A machine-learned model estimated all of the following values to approximate the stated functional; they are not calculations or measurements. Some random noise has been added.

Using ML-estimated r2SCAN, we find that the segregation energy (dopant energy at the best interface site minus that inside the semiconductor) for Os on Si(110) with the Al_Si substitutional defect at the interface (remark: an idealized interface) is -1.90 eV.
Q: What is the ML-estimated r2SCAN+rVV10 interfacial work of separation for a layer of In(101) on a substrate of zircon-type ScPO4(100) with an amount of F equivalent to 1 ML sandwiched between them (remark: this method failed a lab check: a work of adhesion's change between two substrates)? A: 1.0 J/m².
Estimated total complex binding energy (summed formation energies of the neutral constituents minus that of the neutral cluster) for a vacancy whose nearest neighbours include two Ga and one Be in germanium (ML-estimated HSE06): about 2.0 eV.
In ML-estimated HSE06, the defect-pair binding energy (all species neutral, positive for attraction) associated with a defect pair in monolayer WSe2 with substitutional C on the Se site next to an extra Zn atom on the monolayer is about 2.02 eV.
